Estimates, from a fitted model

Table. ML-estimated atomic volume Ω [Å³].
Si4Te3: 27.0
CaIrIn2: 21.9
Y2TiSeO7: 12.91
Cs3TmAlAs2P: 33.9
Ti3Ni2: 14.44
Cr3Ga2O12: 13.84
SrTlBSe3: 26.5
EuMn2S5 (space group Pbam, orthorhombic): 19.57
Yb0.1Ce0.9SbAu: 25.4
PrTa4FeO13: 12.16
BaCo2C8O8: 17.07
Sr2CdFe2(BiO4)2 (space group I4/mmm): 14.51
Tl2Ni(Ti2P2Te7)2·2H2O (space group P-1): 24.9
C4H10N4Na2S7: 14.42
Cs3P3As2O14: 17.03
Bi2Ga4Mo5S18Te6: 25.6
Li3Zn2In4: 19.47
NdFe3(BiO3)4: 13.43
Zn2NCl0.5Br0.5: 17.55
RbBiSn4O11: 13.97
Ba3CaPtO6: 16.08
AlTlN2 (space group R-3m, rhombohedral): 13.39
SrTa0.98Nb0.02O3: 12.99
NaFe4AuO8: 11.72
Ni2C5Br4O2: 22.2
FeMoBr5: 27.6
Pr2HgS2O2: 20.1
TaSe4 (space group P4cc): 22.8
BaSmAgSi3: 23.2
Fe9H7Br2NO2: 11.37
VNbCr2O8: 11.58
MgCuP2O7: 10.79